# Output of a DFT surrogate

ML-DFT (r2SCAN) predicts that hexagonal Ho5NiPb3 in P6_3/mcm (remark: 4f levels left out) has an estimated energy gap of 0.00 eV.